Q: What does ML-DFT (PBEsol) give for C6Ge3Mn21V7 (1 1 0) [I4/mcm]?
A: The surface energy per unit area is 2.8 J m-2.

Q: What does ML-HSE06 hybrid DFT give for Mg2S3Zn [Cc]?
A: The predicted energy band gap is 4.1 eV.

Task: estimate the ML-r2SCAN meta-GGA result for an amorphous SiO2/HfO2 stack with an oxide layer whose cations are 75% radium and 25% gadolinium (remark: a learned potential made the glass; this method failed a lab check; the HfO2 is largely crystalline).
Answer: change in threshold voltage -0.97 V

Task: estimate the ML-r²SCAN+U and HSE06 result for KMo2O2(AsO4)(As2O7) [P2/c].
Answer: optical permittivity ε_opt 3.2

Q: What does ML-r²SCAN with HSE06's shift give for a-W20Sb15Se65 (remark: a learned potential made the glass; this method failed a lab check)?
A: The predicted optical band gap (Tauc) is 1.6 eV.

Task: estimate the ML-HSE06 hybrid DFT result for the (010) surface of Sr9Y2O12 [Cmmm] (from the bulk band edges).
Answer: ionization potential (IP) 4.6 eV

Task: estimate the ML-r2SCAN meta-GGA result for C2MoY2 [P6_3mc].
Answer: plasma energy 2.3 eV

Task: estimate the ML-r²SCAN+rVV10 result for AlBMnO5 (1 1 0) [Pnnm].
Answer: ionization potential (IP) 7.8 eV

Task: estimate the ML-r2SCAN meta-GGA result for Zr5Rh3 [P63/mcm].
Answer: E_f -0.7 eV/atom

Task: estimate the ML-r²SCAN+rVV10 with HSE06 band edges result for Ni(001) on Nb2O5(100) (B-type pentoxide structure).
Answer: n-type SBH 0.6 eV

Q: What does ML-r2SCAN meta-GGA give for B4Mg2V [R-3m]?
A: The predicted energy band gap is 0.0 eV.

Q: What does ML-HSE06 hybrid DFT give for Cl8NaRbTl2 (2 1 0) [I-4] (from the bulk band edges)?
A: The ionization potential (IP) is 8.6 eV.

Q: What does ML-HSE06 + SOC give for the In0.0625Al0.9375As–AlAs0.8125Sb0.1875 heterointerface (substrate: GaAs(001)) (remark: this method failed a lab check)?
A: The VBO (first layer relative to the second layer) is -0.3 eV.

Task: estimate the ML model of a dielectric-dependent hybrid + SOC result for Sr0.5Pb0.5Hf0.5Sn0.5O3/SrSn0.5Ti0.5O3 on NdScO3(001) (remark: this method failed a lab check).
Answer: VBO (first layer relative to the second layer) 0.9 eV

Task: estimate the ML-r2SCAN meta-GGA result for AgAuSe (1 0 3) [Fddd].
Answer: vacuum work function 5.2 eV

Task: estimate the ML-r2SCAN meta-GGA result for Al4MgNaS16W6 [Cmm2].
Answer: bulk modulus 53 GPa

Q: What does ML-r²SCAN+rVV10 give for Cs2F7KMg2 [I4/mmm]?
A: The modulus of elasticity in shear is 27 GPa.

Task: estimate the ML model of the study of adsorption in HSE06 (starting from r²SCAN's structures) result for Al3Cr5 (2 1 3) [I4/mcm].
Answer: E_ad of C using HSE06 1.3 eV

Task: estimate the ML-r²SCAN+rVV10 result for a-Si35B54H11 (2.070 g/cc) (remark: a learned potential made the glass).
Answer: E_form 0.2 eV/atom

Q: What does ML-r²SCAN+rVV10 give for RuAl(110) bonded to PtSi(111) (MnP type) (remark: this method failed a lab check)?
A: The work of separation (WoS) is 3.4 J m-2.

Task: estimate the ML-r2SCAN meta-GGA result for Nb3Mo deposited on Al2O3 (remark: a learned potential made the glass; this method failed a lab check).
Answer: eWF 3.9 eV

Task: estimate the ML-r²SCAN+rVV10 result for amorphous 84.5TiO2-7Nb2O5-8.6ZnO (mol%) (remark: a learned potential made the glass).
Answer: modulus of elasticity in tension 115 GPa

Q: What does ML-r2SCAN meta-GGA give for a neutral O vacancy (V_O) in Al6Ca4La2O22Te3 [P1] (oxygen-rich environment)?
A: The defect formation energy is 3.7 eV.

Task: estimate the ML-r²SCAN+rVV10 with HSE06 band edges result for the Ar(110)/cubic GaN(110) heterointerface.
Answer: VBO (film relative to the substrate) -4.9 eV